Estimates, from a fitted model

# ML-estimated formation enthalpy per atom [eV/atom]; ML-estimated volume per atom [Å³]
Y₂.₉₇Th₀.₀₃Fe₅O₁₂ | -2.60, 11.87
Co1 S8 Se2 U1 | -0.57, 23.3
Am2 S3 | -2.18, 22.3
UTiO5 | -3.23, 14.18
Pt1 S4 Th1 | -1.26, 21.6
USO5 | -2.40, 14.90
ThCo2 | -0.25, 16.50
Am1 F3 | -4.10, 13.19